Crystal	Symmetry	Functional	Remark	Result
NiCu2Au2	C2/m	ML-r²SCAN	-	bulk modulus K 168 GPa
K (110)–ZnGa2O4 (001) interface	-	ML-r²SCAN+rVV10	this method failed a lab check	work of separation 0.90 J m-2
TiOPtIn(114) slab	I-4m2	ML-r²SCAN	-	E_vac − EF 4.09 eV
ZrTiTe4 in bilayer form	-	ML-r²SCAN+rVV10	this method failed a lab check	work of separation 0.343 J m-2